Properties predicted by machine learning for known or invented materials:

We ran ML-r²SCAN+rVV10 on the Ta-terminated tungsten carbide-structured TaN(10−11)–CuAu(101) interface (remark: this method failed a lab check) and found that its adhesion work (no more than twice the surface energy of the metal) is 2.80 J m-2. We ran ML-r²SCAN+rVV10 on Ce(001) on TiB(101) (FeB structure) (remark: this method failed a lab check) and found that its adhesion work (no more than twice the surface energy of the metal) is 3.00 J m-2. When the MgO(110)–CuZn(110) interface is calculated with ML-r²SCAN+rVV10 (remark: this method failed a lab check), the adhesion work (no more than twice the surface energy of the metal) is 1.69 J m-2. When the C-terminated Ti<sub>3</sub>AlC(111)–Sn(100) interface is calculated with ML-r²SCAN+rVV10 (remark: this method failed a lab check), the adhesion work (no more than twice the surface energy of the metal) is 1.13 J m-2. When the Ti-terminated Ti<sub>2</sub>AlC(0001)–Au(111) interface is calculated with ML-r²SCAN+rVV10 (remark: this method failed a lab check), the adhesion work (no more than twice the surface energy of the metal) is 2.46 J m-2. We ran ML-r²SCAN+rVV10 on the LaAlO<sub>3</sub>(11−20)–CuPd(110) interface (remark: this method failed a lab check) and found that its adhesion work (no more than twice the surface energy of the metal) is 1.33 J m-2. When the C49-structured TiSi<sub>2</sub>(010)–Re(0001) interface is calculated with ML-r²SCAN+rVV10 (remark: this method failed a lab check), the adhesion work (no more than twice the surface energy of the metal) is 4.27 J m-2. We ran ML-r²SCAN+rVV10 on the tungsten carbide-structured TaN(10−10)–Li(110) interface (remark: this method failed a lab check) and found that its adhesion work (no more than twice the surface energy of the metal) is 1.12 J m-2. When the polar orthorhombic hafnia-structured ZrO<sub>2</sub>(110)–CuAu(101) interface is calculated with ML-r²SCAN+rVV10 (remark: this method failed a lab check), the adhesion work (no more than twice the surface energy of the metal) is 1.17 J m-2. We ran ML-r²SCAN+rVV10 on Ce(111) on MoN(0001) (δ-MoN structure) (remark: this method failed a lab check) and found that its adhesion work (no more than twice the surface energy of the metal) is 2.91 J m-2. When the TiB(210)–Y(0001) interface is calculated with ML-r²SCAN+rVV10 (remark: this method failed a lab check), the adhesion work (no more than twice the surface energy of the metal) is 2.40 J m-2. When the NbC(110)–Ti(0001) interface is calculated with ML-r²SCAN+rVV10 (remark: this method failed a lab check), the adhesion work (no more than twice the surface energy of the metal) is 4.89 J m-2. We ran ML-r²SCAN+rVV10 on the Sr<sub>2</sub>TiO<sub>4</sub>(001)–Re(0001) interface (remark: this method failed a lab check) and found that its adhesion work (no more than twice the surface energy of the metal) is 1.14 J m-2. When the Ti-terminated Ti<sub>2</sub>SC(0001)–TiAl(101) interface is calculated with ML-r²SCAN+rVV10 (remark: this method failed a lab check), the adhesion work (no more than twice the surface energy of the metal) is 3.94 J m-2. When Pd(111) on TaN-ended Ta2N(10−11) (ε-Fe2N structure) is calculated with ML-r²SCAN+rVV10 (remark: this method failed a lab check), the adhesion work (no more than twice the surface energy of the metal) is 3.54 J m-2. When the SrO-terminated SrTiO<sub>3</sub>(001)–Os(0001) interface is calculated with ML-r²SCAN+rVV10 (remark: this method failed a lab check), the adhesion work (no more than twice the surface energy of the metal) is 0.90 J m-2. When the WSi<sub>2</sub>(110)–Mo(110) interface is calculated with ML-r²SCAN+rVV10 (remark: this method failed a lab check), the adhesion work (no more than twice the surface energy of the metal) is 5.1 J m-2. When the GaN(10−10)–Au(001) interface is calculated with ML-r²SCAN+rVV10 (remark: this method failed a lab check), the adhesion work (no more than twice the surface energy of the metal) is 1.63 J m-2. We ran ML-r²SCAN+rVV10 on the Mo<sub>2</sub>B(101)–Fe(110) interface (remark: this method failed a lab check) and found that its adhesion work (no more than twice the surface energy of the metal) is 4.77 J m-2. We ran ML-r²SCAN+rVV10 on the Ni<sub>2</sub>B(112)–Re(0001) interface (remark: this method failed a lab check) and found that its adhesion work (no more than twice the surface energy of the metal) is 4.91 J m-2. We ran ML-r²SCAN+rVV10 on the YTaO<sub>4</sub>(−111)–CuZn(110) interface (remark: this method failed a lab check) and found that its adhesion work (no more than twice the surface energy of the metal) is 0.65 J m-2. When the Re-terminated ReB<sub>2</sub>(0001)–TiN(001) interface is calculated with ML-r²SCAN+rVV10 (remark: this method failed a lab check), the adhesion work (no more than twice the surface energy of the metal) is 2.65 J m-2. We ran ML-r²SCAN+rVV10 on the Pt-terminated PtCoO<sub>2</sub>(0001)–Sb(0001) interface (remark: this method failed a lab check) and found that its adhesion work (no more than twice the surface energy of the metal) is 0.63 J m-2. When the C49-structured TiSi<sub>2</sub>(001)–V(110) interface is calculated with ML-r²SCAN+rVV10 (remark: this method failed a lab check), the adhesion work (no more than twice the surface energy of the metal) is 4.42 J m-2.